Y4Nb4NiSn3B12 (P2/m); ML-r2SCAN meta-GGA; Drude plasma frequency: 2.7 eV